Surrogate-model predictions

Within surrogate DFT-HSE06, the W–Cu complex (W_Al–Cu_i) in alpha-Al2O3 is found to have an Eb (W_Al′′ + Cu_i′ ⇌ (W_Al-Cu_i)′′′, positive if bound) of 1.51 eV.

The Fe–Mo complex (Fe_Ga–Mo_Ga) in GaN was studied in ML-DFT-HSE06, where its Eb (neutral defects, positive if bound) equals 0.48 eV.

The B–Fe complex (B_Si–Fe_Si) in β-Si3N4 was studied in ML-estimated DFT-HSE06, where its Eb (Fermi energy at mid-gap, positive if bound) equals -0.35 eV.

The Ti–Li complex (Ti_Mg–Li_i) in MgO was studied in ML-DFT-HSE06, where its Eb (Ti_Mg^•• + Li_i^• ⇌ (Ti_Mg-Li_i)^•••, positive if bound) equals -0.82 eV.